Within ML-r2SCAN, W3Mo2Ca9Sr6O30 (No. 11) is found to have an electron effective mass m* of 2.13 m_e.

MnCuBi2O6 (No. 5) was studied in ML-r²SCAN+U, where its electron effective mass m* equals 1.09 m_e.

Within ML-r²SCAN+rVV10, Ag4Be2Ce3Sr3Br26 (No. 15) is found to have an electron effective mass m* of 48 m_e.

SrTeO4 (No. 88) was studied in ML-r2SCAN, where its electron effective mass m* equals 0.52 m_e.

Within ML-r2SCAN, Ge3Al (No. 115) is found to have an electron effective mass m* of 0.179 m_e.

Sn3O4 (No. 12) was studied in ML-HSE06 with spin-orbit coupling where it matters, where its electron effective mass m* equals 0.46 m_e.

KSbTe2 (No. 166) (carriers: electrons) was studied in ML-HSE06 with spin-orbit coupling where it matters, over all directions, where its electron effective mass m* equals 0.186 m_e.

Zn2SiO4 (No. 121) was studied in ML-r2SCAN, where its electron effective mass m* equals 0.37 m_e.

TcBr2 (No. 12) was studied in ML-r²SCAN+rVV10, where its electron effective mass m* equals 1.89 m_e.

TaSc3O7 (No. 20) was studied in ML-r2SCAN, where its electron effective mass m* equals 1.84 m_e.

VLiP2Se6 (No. 2) was studied in ML-r²SCAN+rVV10, where its electron effective mass m* equals 5.8 m_e.

MgZnTe2 (Pna21) was studied in ML-r²SCAN+rVV10, without spin-orbit coupling, over all directions, where its electron effective mass m* equals 0.175 m_e.

Within ML-r²SCAN+U, Zn3Mn4SrF24 (No. 163) is found to have an electron effective mass m* of 7.7 m_e.

Ag2SeO4 (No. 70) was studied in ML-r2SCAN, where its electron effective mass m* equals 0.38 m_e.

Within ML-r2SCAN, Rb2LiBiF6 (Fm-3m) is found to have an electron effective mass m* of 1.92 m_e.

MgZnAs2P2 (P43212) was studied in ML-r2SCAN, where its electron effective mass m* equals 0.67 m_e.

Bi4OS5 (No. 12) was studied in ML-r²SCAN+rVV10, where its electron effective mass m* equals 0.28 m_e.

Ga2RbCsBr8 (No. 148) was studied in ML-r²SCAN+rVV10, where its electron effective mass m* equals 0.47 m_e.

Within ML-r²SCAN+rVV10, C6H5N2I (No. 2) is found to have an electron effective mass m* of 4.6 m_e.

RbMoO6I (No. 155) was studied in ML-r2SCAN, where its electron effective mass m* equals 3.2 m_e.

Bi2Ti2Sc2O11 (No. 160) was studied in ML-r2SCAN, where its electron effective mass m* equals 1.84 m_e.

Within ML-r²SCAN+U+rVV10, ZrNaI2Cl8 (No. 2) is found to have an electron effective mass m* of 6.4 m_e.

Mg2SbN3 (No. 12) was studied in ML-r2SCAN, where its electron effective mass m* equals 0.28 m_e.

Within ML-r2SCAN, Zr5CaSr4O15 (No. 83) is found to have an electron effective mass m* of 0.66 m_e.